Estimates from a network trained on simulations for materials that may not exist:

compound, symmetry, functional, electron Frohlich coupling
ZnFe2Te2S2, C2, ML-r2SCAN+rVV10 and r2SCAN, 0.57
cubic barium strontium ruthenium hydride (BaSrRuH6), "F-43m, no. 216", ML-r2SCAN, 2.76
hexagonal KRbLa2Te2Se2, "P6_3, no. 173", ML-r2SCAN+rVV10 and r2SCAN, 2.24
rhombohedral bismuth aluminum telluride (BiAl3Te3), "R-3m, no. 166", ML-r2SCAN+rVV10 and r2SCAN, 0.253
Bi2Sn2O7, Fd-3m, ML-r2SCAN, 2.35
tetragonal Cd7Si9GeAs14N4, "I-42d, no. 122", ML-r2SCAN, 0.177
CsInW2O8, P-3m1, ML-r2SCAN+rVV10 and r2SCAN, 7.6
hexagonal CaHfSi3O9, "P-6c2, no. 188", ML-r2SCAN, 2.56
rhombohedral aluminum oxybromide, "R-3m, no. 166", ML-r2SCAN+rVV10 and r2SCAN, 1.34
monoclinic Ca3SiGe2O9, "Cc, no. 9", ML-r2SCAN, 2.51
cubic samarium gallium antimonide (Sm3Ga3Sb4), "I-43d, no. 220", ML-r2SCAN+rVV10 and r2SCAN, 0.128
orthorhombic CsHoSiO4, "P2_12_12_1, no. 19", ML-r2SCAN+rVV10 and r2SCAN, 2.97
monoclinic lanthanum copper ruthenium oxide (La4Cu3RuO12), "Cm, no. 8", ML-r2SCAN, 1.74
monoclinic gold gallium telluride (AuGaTe), "P2_1/c, no. 14", ML-r2SCAN+rVV10 and r2SCAN, 0.148
orthorhombic hafnium tungsten chloride (HfW3Cl10), "Pnnm, no. 58", ML-r2SCAN, 3.9
rhombohedral potassium lanthanum sulfide, "R-3m, no. 166", ML-r2SCAN+rVV10 and r2SCAN, 2.32
tetragonal silver aluminum sulfide (AgAl5S8), "P-4, no. 81", ML-r2SCAN, 0.86
monoclinic SrBiBS4, "C2/m, no. 12", ML-r2SCAN+rVV10 and r2SCAN, 2.86
NaYTe2, R-3m, ML-r2SCAN+rVV10 and r2SCAN, 1.40
trigonal ScGeO3, "P-31m, no. 162", ML-r2SCAN, 1.89
tetragonal potassium palladium hydride (K2PdH4), "I4/mmm, no. 139", ML-r2SCAN, 4.1
triclinic K3TiNb3CuTe8, "P1, no. 1", ML-r2SCAN, 0.97
orthorhombic lanthanum selenite, "Pnma, no. 62", ML-r2SCAN, 5.8
orthorhombic BaCa2Si2O7, "Cmcm, no. 63", ML-r2SCAN, 2.87
trigonal Mg2Ga3Se5S, "P-3m1, no. 164", ML-r2SCAN+rVV10 and r2SCAN, 0.58
tetragonal copper nickel selenide (CuNiSe2), "I-42d, no. 122", ML-r2SCAN, 0.235
orthorhombic germanium monosulfide, "C222_1, no. 20", ML-r2SCAN+rVV10 and r2SCAN, 0.48
tetragonal scandium palladium sulfide (Sc2Pd2S5), "P4_2/m, no. 84", ML-r2SCAN, 0.64
orthorhombic bismuth indium selenide (BiInSe3), "Ama2, no. 40", ML-r2SCAN+rVV10 and r2SCAN, 0.76
orthorhombic BaScON, "Pmc2_1, no. 26", ML-r2SCAN, 2.01
monoclinic indium titanium oxide (In4TiO8), "C2/m, no. 12", ML-r2SCAN, 1.64
monoclinic PbSrPuMoO6, "P2_1, no. 4", ML-r2SCAN, 3.9